Learned estimates of DFT results for materials that may not exist (not first-principles results).

Calculations on YAs₂Zn (Cmcm) with ML-DFT (r2SCAN) yield a spectral extent of optical hyperbolicity of 1.001 eV.

With ML-DFT (r2SCAN), we obtain for Cu₆Zn₈In (R3̄) a ρ × λ (worst axis) of 11.4 ×10⁻¹⁶ Ω m².